Estimates, from a fitted model

# ML-estimated elastic constant C11 [GPa]; ML-estimated Young's modulus [GPa]; ML-estimated formation enthalpy [eV/atom]
Co0.85Ni0.15: 287 212 -0.03
CoKSO4: 93 59 -1.8
NdInO2: 152 92 -2.6
Sr6SiRu3O14: 191 138 -2.6
Cr0.17V0.83: 252 122 -0.03
Ni2TiO4: 281 198 -2.1
KGdO2: 179 121 -3.0
Cr2Hg5P3O12F7: 132 68 -2.0